Surrogate-model predictions

| formula | theory | remark | result |
|---|---|---|---|
| film of cubic HfB$_{12}$ (100) on cubic LiBr (100) | ML-r2SCAN+rVV10 | this method failed a lab check: work of separation | ideal work of separation (W$_{sep}$) 0.64 J/m² |
| film of hexagonal Zr$_5$Si$_3$ (0001) on triclinic Bi$_4$O$_7$ (010) | ML-r2SCAN+rVV10 | this method failed a lab check: work of separation | ideal work of separation (W$_{sep}$) 5.15 J/m² |
| Ce(001) on MoSi2(001) (molybdenum disilicide structure) | ML-r2SCAN+rVV10 | this method has passed no lab check, and failed one on pairs that react | separation work 3.4 J/m² |
| film of cubic ErSb (100) on tetragonal CdSnAs$_2$ (100) | ML-r2SCAN+rVV10 | this method failed a lab check: work of separation | ideal work of separation (W$_{sep}$) 0.71 J/m² |